Estimates for ideal, clean interfaces

SeO2(100)/MgPdF6(0001) / ML-r2SCAN+rVV10 / work of separation per unit area 0.18 J/m²
Mo5Ge3(110)/NaHF2(01-12) / ML-r2SCAN+rVV10 (remark: this method failed a lab check: work of separation) / work of separation per unit area 0.95 J/m²